Output of a DFT surrogate for real and hypothetical materials (not simulated directly).

ML-r2SCAN+rVV10 predicts that Cs<sub>3</sub>NaGa<sub>12</sub>Te<sub>20</sub> in P2<sub>1</sub>, no. 4 (temperature: 300) has a direction-averaged phonon thermal conductivity of the isotopically pure crystal at 300 K from the Boltzmann transport equation with r2SCAN of 0.42 W m-1 K-1.
ML-r2SCAN+rVV10 gives SnP<sub>2</sub>S<sub>6</sub> in R3, no. 146 a direction-averaged phonon thermal conductivity of the isotopically pure crystal at 300 K from the Boltzmann transport equation with r2SCAN of 5.9 W m-1 K-1.